Neural-network predictions for known or invented materials

Task: estimate the ML-r²SCAN result for the (011) face of La₃Hf₄Bi₄ (Immm, orthorhombic).
Answer: surface energy per unit area 1.0 J m-2

Task: estimate the ML-r2SCAN+rVV10 result for the (010) face of CsBi₂F₇ (P1̄, triclinic) (from the bulk band edges).
Answer: E_vac − E_VBM 7.2 eV

Task: estimate the ML-r²SCAN result for Li₃Sn₄F₁₉ (P1̄, triclinic).
Answer: estimated bandgap energy 5.3 eV

Task: estimate the ML-r2SCAN+rVV10 result for the (0001) face of PbPaBr₆ (R3̄, rhombohedral).
Answer: surface energy per unit area 0.2 J m-2